# Learned estimates of DFT results for materials that may not exist

formula, space group, system, method, remark, result
(221) Ga24 N32 Sc1 Y7 surface, Cmm2, -, ML-DFT (r2SCAN), -, E_surf 1.62 J m-2
Cu1 Rh1 Sc2, Fm-3m, -, ML-DFT (r2SCAN), -, estimated energy gap 0.00 eV
Pnnm OsAs2 (010)/P6_3/mmc WSe2 (0001) heterojunction, -, -, ML-r²SCAN+rVV10 with HSE06 band edges, -, valence band offset of OsAs2 with respect to WSe2 -0.55 eV
Ge/Si1−xGex (x = 0.125) heterojunction (substrate: InP(001)), -, -, ML-HSE06+SOC, this method failed a lab check, valence band offset of Ge with respect to Si0.875Ge0.125 0.46 eV
Al1 B8 Mg2 Sc1, P6/mmm, -, ML-DFT (r2SCAN), -, estimated energy gap 0.00 eV
"In–Ge–Si–Sb glass (33 at.% In, 25 at.% Ge, 26 at.% Si and 16 at.% Sb)", -, -, ML-r²SCAN+rVV10, a learned potential made the glass, density (d) 5.64 g/cm3
In0.3125Ga0.6875As0.5Sb0.5/InxGa1−xP (x = 0.875) heterojunction (substrate: InP(110)), -, -, ML-HSE06+SOC, this method failed a lab check, valence band offset of In0.3125Ga0.6875As0.5Sb0.5 with respect to In0.875Ga0.125P 0.94 eV
Mn1 Nb3 Te6, P6_322, "single Mn ↔ Nb site swap, charge: 0", ML-DFT (r2SCAN), -, formation energy of a pair of neighbouring anti-site defects 1.48 eV
Bi3 I1 S4, C2/m, -, ML-DFT (r2SCAN), -, high-frequency dielectric constant 10.0
Br8 Cs1 Ti1 Tl2, P2/m, -, ML-hybrid DFT (HSE06), -, estimated energy gap 0.49 eV
ErSi on H-terminated diamond(001), -, -, ML-r²SCAN with HSE06 band edges, this method failed a lab check; 4f levels left out, n-type SBH 3.90 eV
SrMoO4, I41/amd, (001) surface, ML-DFT (r2SCAN), -, VBM depth below vacuum 7.64 eV